Surrogate-model predictions

[ML-HSE06] alpha-quartz SiO2 [P3221], Ga substituting for Si as a nearest neighbour of interstitial Be: complex binding energy for total charge +1 = 3.01 eV
[ML-estimated HSE06] Ge-I, Ru_Ge-Si_Ge complex (remark: shallow levels aren't counted): +1/0 level, VBM-referenced = 0.49 eV
[estimated HSE06] zinc-blende InP [F-43m], nearest-neighbour configuration of one F atom in an interstitial position and Sn at a site normally held by In: neutral binding energy = 1.53 eV
[estimated HSE06] β-Ga2O3 [C2/m], interstitial Cu next to interstitial F: binding energy (positive if they attract) (between neutral defects) = 3.59 eV
[ML-predicted r2SCAN] SiC [F-43m], interstitially diffusing In carrying total charge 0, 3C: migration barrier = 2.11 eV
[ML-estimated HSE06] rutile SnO2, Sb_Sn substitutional defect directly beside Fe occupying one Sn site: binding energy (positive if they attract) (between neutral defects) = 0.11 eV
[ML-estimated HSE06] rhombohedral LaAlO3 [R-3c], Be on Al's site next to C on Al's site (remark: shallow levels aren't counted): transition level for -2/-3 relative to the VBM = 5.27 eV
[surrogate HSE06] beta-Si3N4 [P63/m], 1NN complex of Zr substituting for Si with the Re-on-Si substitution (remark: shallow levels aren't counted): 0/-1 level relative to the VBM = 3.79 eV
[ML-HSE06] wurtzite AlN, Mn on the Al sublattice adjacent to Ti on the Al sublattice (remark: shallow levels aren't counted): transition level above valence band (0/-1) = 4.03 eV
[ML-predicted HSE06] Hf0.5Zr0.5O2 in hafnia's polar orthorhombic form, with Hf and Zr in alternate (001) planes, Ag_Zr-Sc_Hf pair: fixed-charge binding energy (q = -2) = 0.2 eV
[estimated HSE06] rock-salt MgO, Hf substituting for Mg beside Cu substituting for Mg (remark: shallow levels aren't counted): energy of the +3/+2 transition above the valence band top = 0.32 eV
[estimated HSE06] InGaZnO4 [P2/m], H atom at an interstitial site beside a B_In substitution, an ordered alloy: pair binding energy (B_In(0) + H_i(+1) → B_In–H_i(+1)) = 0.93 eV
[estimated HSE06] bixbyite In2O3, P on In's site next to Re on In's site (remark: shallow levels aren't counted): +2/+1 level, VBM-referenced = 2.42 eV
[ML-estimated HSE06] diamond, Ca_C with a neighbouring V_C, q = +2: migration enthalpy = 8.46 eV
[estimated HSE06] InGaAs2 [P-4m2], W migration by the interstitial mechanism, ordered zinc-blende, charge +1: hopping barrier for long-range diffusion = 0.89 eV
[ML-estimated r2SCAN] ZrSiO4 [I41/amd], interstitial Br diffusion, zircon-type, charge +1: migration barrier = 0.32 eV
[surrogate HSE06] wurtzite GaN, Cd on the Ga sublattice next to a single Na interstitial: energy lowering upon pairing, Cd_Ga(0) + Na_i(+1) → Cd_Ga–Na_i(+1) = 0.21 eV
[ML-predicted r2SCAN] fcc Rh, K_Rh–V_Rh complex: migration barrier = 2.13 eV
[ML-estimated HSE06] HfSiO4 [I41/amd], B_Si-Ge_Hf complex: defect-pair binding energy for B_Si(-1) + Ge_Hf(0) → B_Si–Ge_Hf(-1) = 0.23 eV
[ML-estimated HSE06] monoclinic HfO2, substitutional carbon on the hafnium sublattice next to cadmium on the hafnium site (remark: shallow levels aren't counted): transition level above valence band (-2/-4) = 4.58 eV
[ML-predicted HSE06] fluorite CaF2, 1NN complex of a single H interstitial with the Sn-on-Ca substitution: binding energy (positive if they attract) (Sn_Ca(-2) + H_i(-1) → Sn_Ca–H_i(-3)) = -0.11 eV
[surrogate HSE06] diamond cubic Si [Fd-3m], Cu_i-Si_i complex: pair binding energy (Cu_i(+1) + Si_i(0) → Cu_i–Si_i(+1)) = 0.86 eV
[ML-estimated HSE06] rutile TiO2, As_O-Mo_Ti pair: charge-conserving binding energy for As_O(+1) + Mo_Ti(+2) → As_O–Mo_Ti(+3) = 0.32 eV
[estimated HSE06] wurtzite zinc oxide, complex formed by zinc-site silver and interstitial vanadium: E_bind (positive = bound) for neutral pair from neutral constituents = 2.55 eV
[ML-predicted HSE06] zinc-blende GaAs [F-43m], complex of Te occupying one As site and the F-on-As substitution at nearest-neighbour separation: binding energy at E_F = the valence band's top = -0.35 eV
[surrogate HSE06] tungstenite (WS2) [P63/mmc], Ag at a site normally held by W and a single Te atom replacing S side by side (remark: shallow levels aren't counted): thermodynamic -1/-2 level above the valence band = 0.97 eV
[surrogate HSE06] C-type Sc2O3, Ti_Sc-Zr_Sc pair: binding energy of the -1 complex = 0.29 eV
[estimated HSE06] monoclinic ZrO2, nearest-neighbor pair of C at an O site and substitutional B on the Zr sublattice: fixed-charge binding energy for B_Zr(-1) + C_O(+2) → B_Zr–C_O(+1) = 3.54 eV
[ML-HSE06] zinc-blende AlAs [F-43m], vacancy of As next to interstitial H: pair binding energy (v_As(+1) + H_i(-1) → v_As–H_i(0)) = 1.91 eV
[ML-predicted HSE06] 2H-WSe2, Br on Se's site next to interstitial Cu: pair binding energy for a Fermi level at mid-gap = -0.43 eV
[estimated HSE06] Si2N2O [Cmc21], complex of a Ge_Si substitution and a Fe atom at an interstitial site: binding energy for Ge_Si(0) + Fe_i(+1) → Ge_Si–Fe_i(+1) = 0.2 eV
[ML-predicted HSE06] α-Al2O3, Be on Al's site next to Li on Al's site: binding energy of the 0 complex = 0.93 eV